Values estimated by a neural network for possibly hypothetical materials (not first-principles results):

With ML-r²SCAN and HSE06, we obtain for Co(IO3)2 [P2_1, monoclinic] an ε_s of 8.1.

With ML-r²SCAN+rVV10, we obtain for Rb2GaAlSe4 (111) [Fddd, orthorhombic] (from the bulk band edges) an E_vac − E_VBM of 4.79 eV.

Calculations on Ca3Ru2Ge7 [Cmmm, orthorhombic] with ML-DFT (r2SCAN) yield a G-modulus of 32.0 GPa.

Calculations on P-3m1 CaZn2As2(10-11) on C2/m Al2O3(100), fit 2 with ML-r²SCAN+rVV10 (remark: this method failed a lab check) yield an interface separation energy of 0.48 J m⁻².

Calculations on KPo2F9 (-111) [P-1, triclinic] with ML-r²SCAN+rVV10 yield an E_surf of 0.35 J m⁻².

With ML-DFT (r2SCAN), we obtain for HfO2 covered by CaSr (remark: a learned potential made the glass) a rigid work of separation of 2.59 J m⁻².

Calculations on HgCd3Te4 [P-42_1m, tetragonal] with ML-DFT (r2SCAN) yield a G-modulus of 13.8 GPa.

With ML-r²SCAN+rVV10, we obtain for BaTiO3(100) [P4mm] covered by Zn2V2O7(110) [C2/m], coincidence cell 3 (remark: this method failed a lab check) an interface separation energy of 1.32 J m⁻².

Calculations on NbH2 deposited on AlP(001) with ML-DFT (r2SCAN) yield an interface energy per unit area of 0.98 J m⁻².

Calculations on NaLaZn(SO4)3 [C222, orthorhombic] with ML-DFT (r2SCAN) yield a G-modulus of 27.9 GPa.

Calculations on Y3As2Zn9 [Immm, orthorhombic] with ML-DFT (r2SCAN) yield an estimated E_g of 0.00 eV.

With ML-r²SCAN+rVV10 with HSE06 band edges, we obtain for KHoS2(10-14) [R-3m] on top of LaAlO3(110) [Pm-3m] (remark: 4f levels left out) a valence band offset ΔE_v (positive if lower in the substrate) of 2.10 eV.

Calculations on Y3Sb2Te [Immm, orthorhombic] with an ML model of the bands' velocities (r²SCAN, with PBEsol's spin-orbit correction) yield a plasma energy ħω_p (r2SCAN) of 3.79 eV.

Calculations on AgCaF5 [P-1] with ML-DFT (r2SCAN) yield a G-modulus of 16.1 GPa.

With ML-hybrid DFT (HSE06), we obtain for LaSbO3 [R-3c, rhombohedral] an optical dielectric constant of 4.71.

With ML-r²SCAN+rVV10, we obtain for glassy silicon calcium potassium oxynitride (Ca/(Si+Ca+K) = 0.25, K/(Si+Ca+K) = 0.19, N/(N+O) = 0.59) (remark: a learned potential made the glass) an elastic modulus (E) of 95 GPa.

With ML-hybrid DFT (HSE06), we obtain for RbNaZn2P2 [P-3m1] an estimated E_g of 1.69 eV.

With ML-r²SCAN+rVV10, we obtain for non-crystalline Si-Li-Nb-Sr-O (cation ratio Si:Li:Nb:Sr = 61:18:12:9) (remark: a learned potential made the glass) a mass density (ρ) of 2.87 g/cc.

With ML-r²SCAN+rVV10, we obtain for K3P [P63mc] (remark: without LO-TO splitting) a highest phonon wavenumber at q = 0 (without LO–TO splitting) of 184 cm^-1.

With ML-DFT (r2SCAN), we obtain for Dy2Ir3Mg (01-18) [R-3m, rhombohedral] an electron work function of 3.71 eV.

With ML-r²SCAN with HSE06's shift, we obtain for non-crystalline (Si0.69Ti0.31)O2 (remark: a learned potential made the glass; this method failed a lab check) an estimated Tauc gap of 4.82 eV.

With ML-DFT (r2SCAN), we obtain for non-crystalline Pb-Al-Sr-Zr-O (cation ratio Pb:Al:Sr:Zr = 36:35:16:13) (remark: a learned potential made the glass) an ε(0) of 15.2.

Calculations on the monolayer PtS2/TiC(100) interface with ML-r²SCAN+rVV10 yield an unrelaxed W_sep of 0.69 J m⁻².

Calculations on the monolayer ZrS2/Hf(10-10) interface with ML-r²SCAN+rVV10 yield an unrelaxed W_sep of 3.34 J m⁻².

With ML-r²SCAN+rVV10 with HSE06 band edges, we obtain for NaTaO3(120) with a CuPd(110) overlayer a Schottky barrier to the conduction band of 0.52 eV.

Calculations on Ca3HfWO8 [P-1, triclinic] with ML-hybrid DFT (HSE06) yield an optical dielectric constant of 3.97.

Calculations on NaPr2(SO4)2F3 [C2/c] (at 300 K) with ML-DFT (r2SCAN) yield a lattice thermal conductivity κ_pure of isotopically pure material of 1.69 W/mK.

Calculations on non-crystalline Si18.6Al14.5B4.1Y4.1O32.8N25.8 with ML-r²SCAN with HSE06's shift (remark: a learned potential made the glass; this method failed a lab check) yield an estimated Tauc gap of 4.87 eV.

With ML-DFT (r2SCAN), we obtain for Ga and Mo on each other's sites in Mo2GaC [P6_3/mmc, hexagonal] (charge: 0) an energy cost of swapping two nearby atoms of 2.76 eV.

With ML-DFT (r2SCAN), we obtain for amorphous Al51Si49 oxynitride with 50% N (remark: a learned potential made the glass) an ε(0) of 8.4.

With an ML model of a dielectric-dependent hybrid + SOC, we obtain for CaZr0.25Hf0.75O3/PbSn0.5Ti0.5O3, coherently strained to (001)-oriented SrSnO3 (remark: this method failed a lab check) a valence band offset ΔE_v (positive if lower in the second layer) of -1.21 eV.

With ML-r²SCAN+rVV10 with HSE06 band edges, we obtain for CaF2(110) [Fm-3m] on top of HfSiO4(101) [I4_1/amd] a valence band offset ΔE_v (positive if lower in the substrate) of -2.44 eV.